Surrogate-model predictions

According to ML-estimated HSE06, a lithium–niobium defect pair (Li_W–Nb_W) in 2H-WSe2 (remark: shallow levels aren't counted) has a transition level above valence band (0/-1) of 0.43 eV. According to estimated HSE06, an iron–tungsten defect pair (Fe_Hf–W_Hf) in monoclinic HfO2 (remark: shallow levels aren't counted) has a transition level below conduction band (+1/0) of 2.92 eV. At the surrogate HSE06 level, Nb on Si's site next to interstitial F in Si2N2O (Cmc21) shows a binding energy (positive if they attract) (between neutral defects) of 3.85 eV. At the surrogate HSE06 level, Ca migration by the interstitial mechanism in YOF (R-3m) (rhombohedral, charge +2) shows a migration barrier of 1.9 eV.